Surrogate-model predictions

The Hf_Si-S_O pair in α-quartz SiO2 [P3221] was studied in surrogate HSE06, where its neutral-state association energy equals 0.08 eV.

Re on Si's site next to interstitial Cr in zircon (ZrSiO4) was studied in ML-estimated HSE06, where its complex binding energy, Re_Si(-1) + Cr_i(-1) → Re_Si–Cr_i(-2) equals 1.65 eV.

Within ML-estimated HSE06, a single As atom replacing C next to a single Co interstitial in diamond (C) is found to have a complex binding energy for total charge +1 of 0.17 eV.

Within surrogate HSE06, Zn on B's site next to a vacancy of B in h-BN [P63/mmc] is found to have a binding energy at E_F = the conduction band's bottom of -1.06 eV.

C occupying one Te site immediately neighbouring F substituting for Te in zinc-blende ZnTe was studied in ML-estimated HSE06, where its equilibrium binding energy at mid-gap equals 0.74 eV.

Interstitial Ge directly beside substitutional P on the Si site in zinc-blende SiGe [F-43m] (an ordered alloy) was studied in estimated HSE06, where its binding energy of the +3 complex equals -0.62 eV.

A beryllium atom at an interstitial site beside germanium in place of one zirconium atom in monoclinic ZrO2 was studied in surrogate HSE06, where its binding energy (positive if they attract) (Ge_Zr(-2) + Be_i(+2) → Ge_Zr–Be_i(0)) equals 1.85 eV.

The H interstitial paired with Ag on the Ge sublattice at nearest-neighbour distance in germanium was studied in ML-estimated HSE06, where its pair binding energy (Ag_Ge(-2) + H_i(+1) → Ag_Ge–H_i(-1)) equals 1.24 eV.